Output of a DFT surrogate for real and hypothetical materials (not first-principles results)

Ag6CuCo5Se11 (space group P42/mcm) by ML-r2SCAN meta-GGA -> states at the Fermi level 0.34 per eV per atom
GaZnAgTe3 (space group I-42d) by ML-r2SCAN+rVV10 -> predicted least direct gap with spin-orbit coupling 0.7 eV
Ho3FeCu4 (space group P4/mmm) by ML-r2SCAN meta-GGA (remark: 4f moments left out) -> magnetisation 0.07 T
Pt2Zn2VLiO9 (space group P-1) by ML-r2SCAN meta-GGA -> hole polaron binding 137 meV
C16H8Cl6ITe12 (space group P-1) by ML-r2SCAN+rVV10 -> interband ε2 (0.75 eV) 1.2
Ca3ZnO4 (space group P4/mmm) by ML-r2SCAN meta-GGA -> gap slope with pressure 36 meV/GPa
LiSbS2 (space group C2/c) by ML-r2SCAN shifted to the HSE06 gap -> efficiency of an ideal solar cell 0.5 μm thick by direct absorption 23 %
ordered K1.5Na0.5WO4 (space group C2/c) by ML-HSE06 hybrid DFT -> predicted least direct gap 6.7 eV
TiMnGa6 (space group P4/mmm) by ML-r2SCAN meta-GGA -> interband ε2 (5 eV) 12
Ta2AsSe4 (space group C2/m) by ML-r2SCAN meta-GGA -> Poisson ratio 0.27
K2BeI4 (space group Pnma) by ML-r2SCAN shifted to the HSE06 gap -> onset of direct absorption at 1 per μm 5.3 eV
RbCaIO6 (space group P312) by ML-HSE06 hybrid DFT -> predicted least direct gap with spin-orbit coupling 4.1 eV
RbNa2BWS6 (space group I-43m) by ML-r2SCAN+rVV10 and r2SCAN -> highest polar longitudinal frequency 737 cm-1
Mn3MgO7 (space group Pnma) by ML-r2SCAN+U -> density 4.2 g/cm³
GaCu2BSe4 (space group I-4), Se vacancy, in the growth that favours it most by ML-r2SCAN with HSE06 band edges (remark: further charges may be stable) -> formation energy with Fermi level at valence band top (charge +1) 2.4 eV
Zn2Ta6Ca4O21 (space group P31m) by ML-r2SCAN meta-GGA -> highest phonon frequency 867 cm-1
Ta15As2Ir3Ru12Pb5 (space group P4/mmm) by ML-r2SCAN meta-GGA -> density 14 g/cm³
Fe(110) bonded to Ga2O3(0001) (corundum type) by ML-r2SCAN+rVV10 (remark: this method failed a lab check) -> contact angle 113 degrees
La2Ti15Al3Cd2 (space group R-3m) by ML-r2SCAN meta-GGA -> states at Fermi level 0.8 per eV per atom
Pt3Ge2(100)/AlP(110), coincidence cell 2 by ML-r2SCAN+rVV10 -> shortest distance across 2.3 Å
Pt3AlMg (space group P21/m) by ML-r2SCAN meta-GGA -> interband ε2 (0.75 eV) 52
Rb2Tl4O7 (space group P-31m) by ML-r2SCAN+U -> predicted least direct gap slope with log volume -2.4 eV
MgPSe (space group Pca21) by ML-r2SCAN meta-GGA -> predicted gap slope with log volume 0.3 eV
Fe2SeSn4 (space group R-3m) by ML-r2SCAN meta-GGA -> elastic constant (C33) 105 GPa
Ba2IBrF2 (space group P4mm) by ML-r2SCAN+rVV10 -> electron mass (along c) 0.9 m_e
AlInAs2(100) [zincblende (110)]/CuGaS2(101), coincidence cell 2 by ML-r2SCAN+rVV10 -> interface dipole -0.2 eV
Al10MgO16 (space group R3m) by ML-r2SCAN meta-GGA -> size of hydrostatic d 0.2 pC/N
Al4PtSc2P2 (space group I4/mmm) by ML-r2SCAN meta-GGA -> universal anisotropy index 0.4
RbLi2SnCl6 (space group R-3) by ML-r2SCAN+U+rVV10 -> electron density of states mass 3 m_e
Sc2SSe2 (space group Immm), at 300 K by ML-r2SCAN+rVV10 -> median free path (heat carriers) 39 nm
AlCdCsAs2 (space group Cmme) by ML-r2SCAN+rVV10 shifted to the HSE06 gap -> predicted onset above band gap 0.37 eV
Mg2Cu (space group P63/mmc) by ML-r2SCAN meta-GGA -> transverse sound speed 3.1 km/s